compound  symmetry  system  functional  remark  result
triclinic B4C2O12Sb2  P1, no. 1  -  ML-HSE06 hybrid DFT  -  predicted band gap 3.69 eV
PbZr0.25Hf0.75O3/PbZr0.5Ti0.5O3 grown on NdScO3(001)  -  -  an ML model of a dielectric-dependent hybrid+SOC  this method failed a lab check  valence-band offset (PbZr0.25Hf0.75O3 minus PbZr0.5Ti0.5O3) -0.06 eV
W (110)–Al-terminated AlB2 (0001) (aluminium diboride structure) interface  -  -  ML-r2SCAN+rVV10  this method failed a lab check  work of interfacial separation per unit area 4.51 J m-2
triclinic Rb2B10O14(OH)4·H2O  P-1, no. 2  -  ML-HSE06 hybrid DFT  -  predicted band gap 7.50 eV
rhombohedral Al2CaO7Sb2  R-3, no. 148  -  ML-HSE06 hybrid DFT  -  predicted band gap 4.44 eV
monoclinic In6Se7  P21/m, no. 11  As_Se  ML-r2SCAN+rVV10 with HSE06 band edges  further charges may be stable  acceptor level (0/1-) above Ev 0.00 eV
BaCu3InS4  Ama2  at 300 K  ML-r2SCAN meta-GGA  -  lattice thermal conductivity without isotope scattering 1.05 W/mK
Tl in Al at 800 K  -  -  ML-r2SCAN meta-GGA  -  grain-boundary segregation free energy ΔG_seg -0.74 eV